Estimated by a model fitted to DFT

According to ML-predicted r2SCAN, C atom at an interstitial site [-2] in quartz-type GeO2 has a migration barrier of 1.95 eV.
According to surrogate r2SCAN, the In_Si-V_Si pair in charge state -2 in SiC (3C) has a kinetic barrier to long-range diffusion of 3.98 eV.